Surrogate-model predictions for materials that may not exist

[ML-r2SCAN meta-GGA] AlCaMg3N4 (No. 88): κL (avg., isotopically pure, 300 K, r2SCAN-BTE) = 5.4 W/(m·K)
[ML-r2SCAN meta-GGA] RuSe8Zn3 (No. 148): κL (avg., isotopically pure, 300 K, r2SCAN-BTE) = 1.76 W/(m·K)
[ML-r2SCAN meta-GGA] Cu2MgS2 (No. 164), temperature: 300: κL (avg., isotopically pure, 300 K, r2SCAN-BTE) = 1.53 W/(m·K)
[ML-r2SCAN+rVV10] AsBr3O6 (No. 167): κL (avg., isotopically pure, 300 K, r2SCAN-BTE) = 1.30 W/(m·K)